Estimates, from a fitted model

For each compound: ML-estimated shear sound velocity [m/s]; ML-estimated mean atomic volume [Å³ per atom]; ML-estimated Vickers hardness [GPa]; ML-estimated melting temperature [K]; ML-estimated formation enthalpy per atom [eV per atom]
Ge0.9Gd0.1Te is 1900, 27, 1.36, 936, -0.33
F2 is 1400, 15.2, 0.52, 78.0, -0.22
AlSiRh2 is 3400, 13.0, 9.8, 1964, -0.94
Fe1.2Sc0.8O3 is 4100, 11.0, 10.6, 1897, -2.59
Ba0.92Ni4Sn1.92Sb10.08 (space group Im-3) is 2400, 24, 4.99, 1086, -0.31
Ca3Fe2(SnO4)3 is 3800, 12.3, 9.6, 1842, -2.37
tetragonal Er0.1Sn0.5Zr0.9P0.7Te0.8 (space group P4/nmm) is 2500, 23, 3.50, 1616, -1.08
La3V5Ni6S7 is 2900, 16.0, 4.67, 1591, -1.07
Yb3Cu4Ge4 is 2300, 17.2, 4.52, 1336, -0.53
TbLiMgAs2 is 2900, 22, 4.77, 1680, -1.14
ZnGeSb2 is 2300, 28, 4.04, 770, -0.08
CaH4SeO6 is 2500, 10.9, 1.59, 712, -1.48
Ta2CS is 2900, 13.8, 8.2, 2511, -0.89
SrNiC is 2800, 18.1, 4.81, 1466, -0.14
Fe2.74Ti0.26O4 is 3600, 10.5, 7.9, 1674, -1.83